According to ML-r²SCAN, a (01-1)-oriented surface of H27C24N3O2 (P1) has a γ_surf of 0.05 J m-2.

At the ML-r²SCAN level, LiAcZrCrH7 (P-6m2) shows an E_f of -0.42 eV/atom.

According to ML-r²SCAN, NiGe on GaAs(110) has an areal energy density of the interface of 1.13 J m-2.

According to ML-r²SCAN, PoS2 (Fd-3m) (temperature: 300) has a lattice contribution to the thermal conductivity at 300 K (directional average, single isotope per element, r2SCAN + BTE) of 2.17 W/mK.